Task: estimate the ML-r2SCAN, quasi-harmonic to first order result for MgTiP2O8 (C2/m, #12).
Answer: mean linear thermal expansion coefficient at 300 K from r2SCAN 9.8 10⁻⁶/K

Q: What does ML-r2SCAN+rVV10 give for the (100) facet of Tm2BaS4 (Pnma, #62)?
A: The specific surface energy is 0.82 J/m².

Q: What does ML-r²SCAN give for AcPb2RbO6 (C2/c, #15)?
A: The electron effective mass m* is 0.46 m0.

Q: What does ML-r2SCAN+rVV10 with HSE06 band edges give for the interface between NiAl(110) and rock salt-structured NaF(001)?
A: The Schottky barrier Φn is 3.32 eV.

Task: estimate the ML-r²SCAN result for a dilute solid solution of gold in elemental ruthenium (Ru) (P6_3/mmc, #194).
Answer: enthalpy of dissolution of the solute from its elemental form 1.45 eV

Task: estimate the ML-r²SCAN result for the interface between largely disordered Tl3Pb and Al2O3 (remark: a learned potential made the glass; this method failed a lab check).
Answer: effective work function (EWF) 3.82 eV

Task: estimate the ML-r2SCAN+rVV10 result for the (11-20) facet of CaTl4Br6 (R-3c, #167).
Answer: specific surface energy 0.24 J/m²

Q: What does ML-r2SCAN+U give for thallium(I) metavanadate (TlVO3) (Pbcm, #57) (at 300 kelvin)?
A: The lattice thermal conductivity without isotope scattering is 0.76 W/m·K.

Q: What does ML-HSE06 give for Mg2Ti4O11 (R-3c)?
A: The ion-clamped dielectric constant is 4.95.

Q: What does ML-r²SCAN give for Cd3MgS4 (Pm, #6)?
A: The electron effective mass m* is 0.210 m0.

Q: What does ML-r²SCAN give for SnAl4O8 (P-1, #2)?
A: The formation energy from the elements is -2.92 eV atom⁻¹.

Task: estimate the ML-r²SCAN result for amorphous 44.9Bi2O3·43.5SiO2·11.6GeO2 (remark: a learned potential made the glass).
Answer: static dielectric constant 17.9

Q: What does ML-r2SCAN+rVV10 with HSE06 band edges give for Ta(110)/single-layer arsenene (remark: this method failed a lab check)?
A: The Schottky barrier Φn is 0.96 eV.

Q: What does ML-r2SCAN+rVV10 give for ZnNa2Te2 (Ibam, #72)?
A: The average lattice thermal conductivity κL at 300 K without isotope scattering (Boltzmann transport equation, r2SCAN) is 0.88 W/m·K.

Task: estimate the ML-r²SCAN result for the (113) surface of VSbO4 (Pnna).
Answer: IP 6.89 eV

Q: What does ML-HSE06 with spin-orbit coupling where it matters, over all directions give for In3Rb2CsSe3S3 (P2_1, #4) (carriers: electrons)?
A: The electron effective mass m* is 0.32 m0.